Estimates, from a fitted model

Columns: ML-estimated bandgap [eV]; ML-estimated Debye temperature [kelvins]; ML-estimated bulk modulus [GPa]
SrSe$_{0.35}$Te$_{0.65}$ = 3.53 225 40.3
CaNbPO$_2$ = 1.14 425 113
RuAs$_4$ = 0.31 410 126
Ge$_{0.86}$Sn$_{0.14}$O$_2$ = 4.36 607 185
Ba4PdO6 = 1.87 298 88
SrMgSiS$_4$ = 4.10 326 44.6
Fe$_{1.7}$Ga$_{0.3}$O$_3$ = 2.22 581 207
CsRe6Se8I0.03Cl2.97 = 1.59 145 21.9